Values estimated by a neural network for materials that may not exist:

Within ML-r2SCAN+rVV10 with HSE06 band edges, cubic SrTe(100)/rhombohedral SbI3(0001) is found to have a valence offset (film less substrate) of 1.66 eV.
hexagonal SrIn2P2(10-10)/chalcopyrite AgGaTe2(110) was studied in ML-r2SCAN+rVV10 with HSE06 band edges, where its valence offset (film less substrate) equals 0.96 eV.